| formula | space group | method | Im ε$_{inter}$ at ħω = 2 eV |
|---|---|---|---|
| Hf$_{4}$TiBi$_{2}$P | P4/mmm | ML-DFT-r2SCAN | 20.2 |